# ML estimates for known or invented materials (not calculations)

When Cd(0001) on a Hf-terminated SrHfO3(101) substrate is calculated with ML-r²SCAN+rVV10 (remark: this method failed a lab check), the work of separation W_sep is 0.73 J m⁻².
We ran ML-r²SCAN+rVV10 on Ga(010) on a Si-terminated W5Si3(110) substrate (remark: this method failed a lab check) and found that its work of separation W_sep is 2.20 J m⁻².
We ran ML-r²SCAN+rVV10 on Cd(0001) on YB6(111) (calcium hexaboride structure) (remark: this method failed a lab check) and found that its work of separation W_sep is 0.89 J m⁻².
We ran ML-r²SCAN+rVV10 on Ir(001) on Al-ended Ti2AlC(0001) (211 MAX structure) (remark: this method failed a lab check) and found that its work of separation W_sep is 5.48 J m⁻².
We ran ML-r²SCAN+rVV10 on NiAl(110) on a MoO2(010) substrate (remark: this method failed a lab check) and found that its work of separation W_sep is 1.53 J m⁻².
When Li(110) on Pt-ended PtCoO2(0001) (delafossite structure) is calculated with ML-r²SCAN+rVV10 (remark: this method failed a lab check), the work of separation W_sep is 4.42 J m⁻².
We ran ML-r²SCAN+rVV10 on Pd(001) on a TaC(001) substrate (remark: this method failed a lab check) and found that its work of separation W_sep is 3.41 J m⁻².
We ran ML-r²SCAN+rVV10 on Ir(001) on a W2B(101) substrate (remark: this method failed a lab check) and found that its work of separation W_sep is 6.01 J m⁻².